Estimates for ideal, clean interfaces

ML-predicted r²SCAN+rVV10 predicts that the cadmium tin phosphide (100)/barium oxide (100) interface has a work of separation of 0.3 J/m².